Crystal & Symmetry & System & Theory & Remark & Result \\
\hline
ZrHfN2 & P4/mmm & (110) facet & ML-LDA & - & E_vac − EF 2.40 eV \\
Sb(0001) contact to ML Sb2Te3 & - & - & ML-r2SCAN+rVV10 with HSE06 band edges & this method failed a lab check & electron Schottky barrier -0.22 eV \\